Machine-learning estimates for materials that may not exist (not first-principles results).

With ML-r2SCAN, we obtain for the (010) facet of Ni2Y2Ge [#71] a work function of 3.7 eV.
Calculations on the (211) facet of BeZrRu2 [#123] with ML-r2SCAN yield a surface energy of 2.4 J/m2.
Calculations on CuLiO2 [#11] with ML-r2SCAN+U yield a bulk modulus of 85 GPa.
With ML-r2SCAN, we obtain for Rb4TaCu2HS8 [P-1] an electronic permittivity by r2SCAN of 4.0.
With an ML model of a dielectric-dependent hybrid+SOC, we obtain for the YScO3/Ca0.5Pb0.5SnO3 interface on K0.5Na0.5Ta0.75Nb0.25O3(001) (remark: this method failed a lab check) an electron barrier from the first layer into the second of -2.6 eV.
Calculations on R-3m MgCN2(11-20) on P21/c Ag2SiS3(10-1) with ML-r2SCAN+rVV10 (remark: this method failed a lab check) yield a work of separation of 0.5 J/m².
With ML-r2SCAN+D4, we obtain for Zr4HfO10 [#12] a bulk modulus of 208 GPa.
Calculations on BaSi/6H-SiC(000-1) with ML-r2SCAN yield an interface energy of 1.8 J/m².
With ML-r2SCAN+rVV10 with HSE06 band edges, we obtain for AgCd2GaS4(010) (Pmn21) covered by MoS2(0001) (R3m) a valence offset (film less substrate) of 0.8 eV.
Calculations on the (001) facet of Au10Ru2Ag5ScCa12 [#123] with ML-r2SCAN yield a work function of 3.8 eV.
With ML-r2SCAN, we obtain for Sn2ZnSrNa2S7 [#121] a bulk modulus of 33 GPa.
Calculations on SnPb3Rb4 [#82] with ML-r2SCAN+rVV10 yield a shear modulus of 7 GPa.
Calculations on Cs2InBa [#63] with ML-r2SCAN+rVV10 yield a plasma frequency of 1.6 eV.
With ML-r2SCAN+rVV10 with HSE06 band edges, we obtain for a PtSi(100) (Pnma)/MgAl2C2(10-11) (P-3m1) Schottky contact, fit 3 (remark: this method failed a lab check) an electron barrier of 1.7 eV.
Calculations on crystalline V3PbN4 on amorphous ZrO2 with ML-r2SCAN (remark: a learned potential made the glass) yield a unrelaxed work of separation of 1.5 J/m².
Calculations on Rb2GeCl6 [#14] with ML-r2SCAN and r2SCAN+rVV10 yield a static dielectric constant of 5.5.